Learned estimates of DFT results.

Formula  Symmetry  Case  Method  Remark  Result
PdIrZrO6  #163  Ir_Zr + Zr_Ir antisite pair, charge: 0  ML-r²SCAN  -  formation energy of a close antisite pair 0.70 eV
Sc2Ti2O7  #12  Pb replacing Sc  an ML model of the study of a defect (r2SCAN, against HSE06's band edges)  further charges may be stable  ΔEf of the defect at midgap under optimal growth conditions for its formation 1.03 eV
RbSrYCl6  #163  -  ML-r2SCAN+rVV10  -  estimated band gap 5.90 eV
rhombohedral gadolinium oxyfluoride  -  -  ML-r2SCAN, quasi-harmonic to first order  -  r²SCAN orientation-averaged coefficient of linear thermal expansion at room temperature 11.2 ×10⁻⁶ K⁻¹
RaTeO4  Pbcn  -  ML-DD-RSH-CAM with spin-orbit coupling  -  estimated band gap 6.01 eV
Ba4TlNi22As10  #65  -  ML-r²SCAN  -  bulk modulus B 94 GPa
IrCo7  #229  -  ML-PBEsol  -  elastic shear modulus 108 GPa
Zr2Ni  #131  (001) facet  ML-r²SCAN  -  energy of oxygen adsorption with the regularized-restored SCAN (r²SCAN) functional -3.43 eV
Mg4Sb2Te4S3  #15  -  ML-r2SCAN+D4  -  estimated band gap 0.85 eV
BaFeAl4  Pmma  (011) surface  ML-r²SCAN  -  specific surface energy 0.95 J m⁻²
InRuO3  #2  -  ML-r²SCAN  -  formation enthalpy -1.34 eV atom⁻¹
Pm-3m RbHgF3(100) on P63mc BeO(10-10)  -  -  ML-r2SCAN+rVV10 with HSE06 band edges  -  VBO (RbHgF3 − BeO) 0.58 eV
NASICON-type RbSn2(PO4)3  -  F replacing O, Δμ at the growth limit of lowest defect ΔHf  ML-r2SCAN with HSE06 band edges  further charges may be stable  formation energy ΔEf with the Fermi level at the center of the bandgap 0.12 eV
Cu3BiAs4  Immm  (112) surface  ML-r2SCAN+rVV10  -  specific surface energy 0.63 J m⁻²
amorphous Si0.8La0.15Ti0.05O1.925  -  -  an ML model of a learned potential  -  ρ_mass 2.81 g/cm3
Ru2P2O7  #15  -  ML-r²SCAN  -  hole effective mass mp* 5.4 m_e